These calculated values have been blurred a little, so none is exact.

For tin dioxide (110) covered by gold(111), we find the approximate r2SCAN+rVV10 with HSE06 band edges n-type Schottky barrier to be -0.2 eV.
We report the approximate r2SCAN (Ansatz, on a learned potential's structure, grain ang: 16, mesh ang: 48, relaxed ang: 11) segregation energy per point defect for the Ru (20-21) GB co-doped with S (interstitial position 1) and O (large-volume substitutional position) as about -1.2 eV.
If approximate HSE06 is used for a boron-on-carbon substitution in 4H-SiC, the resulting ε(+/0) − E_v is 0.4 eV.
The short answer is that the approximate r2SCAN+rVV10 unrelaxed interfacial cleavage energy for WSSe monolayer (S side down)/arsenic(0001) is about 0.39 J/m2.
The approximate HSE06 value of the binding energy E_b (neutral pair from neutral constituents, energy released on pairing) for the complex formed by a boron-on-silicon substitution and a boron-on-silicon substitution in zincblende SiGe (F-43m, compositionally ordered alloy) (remark: B_Si–B_Si(-2) can rearrange into a lower defect; B_Si(-1) can rearrange into a lower defect) is -0.05 eV.
Within the approximate r²SCAN approximation, the binding energy E_b ((Ti_{Al}–Zr_{Al}) (q = +1) from Ti_{Al} (q = 0) + Zr_{Al} (q = +1), energy released on pairing) for the complex formed by a titanium-on-aluminum substitution and a zirconium-on-aluminum substitution in wurtzite AlN (P63mc) takes the value about 0.24 eV.
For a system consisting of P-3m1 calcium magnesium nitride (0001) on Pnma tin monosulfide (100), the approximate r2SCAN+rVV10 with HSE06 band edges CBO (CaMg2N2 − SnS) is about 2.03 eV.
The ε(2+/0) − E_v for the complex formed by a hafnium-on-aluminum substitution and a nitrogen-on-oxygen substitution in rhombohedral LaAlO3 (R-3c), according to approximate r²SCAN, is about -0.1 eV.
Within the approximate HSE06 approximation, the E_c − ε(2+/+) for the complex formed by a gallium-on-tin substitution and an antimony-on-tin substitution in rutile SnO2 (P42/mnm) takes the value 2.83 eV.
The VBO (CdS − AgAlSe2) for P63mc CdS(10-10) on I-42d AgAlSe2(101), according to approximate r2SCAN+rVV10 with HSE06 band edges, is about 0.10 eV.
At the approximate HSE06+SOC level, the VBO (MgS0.0625Te0.9375 − Cd0.9375Mg0.0625Te) for MgS0.0625Te0.9375/Cd0.9375Mg0.0625Te on CdTe(001) is about -0.34 eV.
Result for Fdd2 silver(III) oxide (010) on Pnma germanium monosulfide (001), approximate r2SCAN+rVV10 with HSE06 band edges level, VBO (Ag2O3 − GeS): -0.10 eV.
The approximate HSE06 number for the binding energy E_b (neutral pair from neutral constituents, energy released on pairing) of O on N's site next to Sc on Ga's site in wurtzite GaN (P63mc) is 0.18 eV.
Here the energy change on segregation from the bulk for the P-for-Si substitution at plane 2, site 2 (4-fold coordinated by Si) in a-Ni0.50Si0.50-on-Si contact sample 2 is given by approximate r2SCAN (VASP, unrelaxed, k points: 4) as -0.5 eV.
For reference, the approximate r2SCAN+rVV10 with HSE06 band edges VBO (HfSiO4 − PbClF) for I41/amd hafnium silicate (110) on P4/nmm lead chlorofluoride (001) is -1.19 eV.
